# Approximate values from a learned model for materials that may not exist

ML-r2SCAN run on AlGaN₂(101̄0) covered by Zr₃In finished: interfacial energy per unit area (γ_int) = -1.03 J m-2
ML-r²SCAN with HSE06's shift run on amorphous (SiO₂)₀.₅₆(TiO₂)₀.₃₂(ZnO)₀.₁₂ (remark: a learned potential made the glass; this method failed a lab check) finished: predicted Tauc-plot optical bandgap = 4.62 eV